| compound | space group | functional | result |
|---|---|---|---|
| BaGd2ZnO5 | P-1 | ML-r2SCAN+U | hydrostatic pressure coefficient of the energy gap -2 meV/GPa |
| Lu2SeS2 | #15 | ML-r2SCAN+rVV10 | estimated band-gap energy (incl. SOC) 2.12 eV |
| Zn9Pt3Au20 | #28 | ML-r2SCAN meta-GGA | imaginary part of the interband dielectric function at 0.75 eV 65 |
| Cr3Au2Ge4 | #139 | ML-r2SCAN meta-GGA | energy of the lowest non-ferromagnetic order relative to the ferromagnetic state -124 meV per magnetic atom |